monoclinic Ca2ScMg2 (#15) | ML-r²SCAN | predicted band gap with spin-orbit coupling 0.01 eV